ML estimates for possibly hypothetical materials:

crystal & symmetry & theory & predicted E_gap [eV] \\
\hline
AgCu2AsS4 & Pmn21 & ML-DD-RSH-CAM with spin-orbit coupling & 1.60 \\
Hf8O32SiTi7 & Cm & ML-DFT-HSE06 & 4.66 \\